Values estimated by a neural network for known or invented materials:

## Bi₂TeAs (No. 166)
ML-r2SCAN+rVV10 results
position of the lowest plasmon resonance: 6.6 eV

## SrPtSn₂ (No. 11)
ML-r2SCAN results
position of the lowest plasmon resonance: 12.4 eV

## CrZnGe (No. 139)
ML-r2SCAN results
position of the lowest plasmon resonance: 16.4 eV

## CaRhAl₃ (No. 11)
ML-r2SCAN results
position of the lowest plasmon resonance: 14.6 eV

## SrSc₃Ni (No. 31)
ML-r2SCAN+rVV10 results
position of the lowest plasmon resonance: 11.1 eV

## Sr₄Sc₅In₃As₆Ru₈ (No. 156)
ML-r2SCAN results
position of the lowest plasmon resonance: 15.0 eV

## Ga₂In₅ (No. 15)
ML-r2SCAN results
position of the lowest plasmon resonance: 11.7 eV

## Ta₅Nb₂W (No. 55)
ML-r2SCAN results
position of the lowest plasmon resonance: 20.8 eV